Machine-learning estimates, not calculations

Calculations on the yttrium-sulfur pair (Y_W–S_i) in 2H-tungsten disulfide with ML-predicted HSE06 hybrid DFT (remark: shallow levels aren't counted) yield an acceptor level (0/-) above Ev of 0.43 eV.
With surrogate HSE06 hybrid DFT, we obtain for the bromine-titanium pair (Br_O–Ti_O) in rutile titanium dioxide a complex binding energy (positive if bound) for (Br_O–Ti_O)^5+ from Br_O^+ + Ti_O^4+ of 0.19 eV.